Estimates for ideal, clean interfaces

According to surrogate r²SCAN+rVV10, a film of hexagonal Zn(0001) on rhombohedral Bi3Se4(0001) has a work of separation of 0.41 J/m². According to surrogate r²SCAN+rVV10, a film of β-W(110) on orthorhombic Sr2Ta2O7(010) (remark: this method failed a lab check: work of separation) has a work of separation of 1.75 J/m². At the surrogate r²SCAN+rVV10 level, a film of tetragonal Zr5Te4(110) on orthorhombic Ag3Sn(001) shows a work of separation of 1.08 J/m². According to surrogate r²SCAN+rVV10, a film of perovskite PrScO3(001) on tetragonal LaCuOS(102) has a work of separation of 1.19 J/m². According to surrogate r²SCAN+rVV10, a film of Pu2C3-type Y2C3(110) on orthorhombic Zr2Se(110) has a work of separation of 2.95 J/m². At the surrogate r²SCAN+rVV10 level, a film of orthorhombic Nb5B6(010) on orthorhombic Cu3Sn(100) shows a work of separation of 3.44 J/m². At the surrogate r²SCAN+rVV10 level, Pnnm NiSb2(010) on P213 FeSi(110) (remark: this method failed a lab check: work of separation) shows a work of separation of 1.88 J/m². At the surrogate r²SCAN+rVV10 level, a film of marcasite-type NiSb2(010) on cubic Li2S(111) (remark: this method failed a lab check: work of separation) shows a work of separation of 0.33 J/m².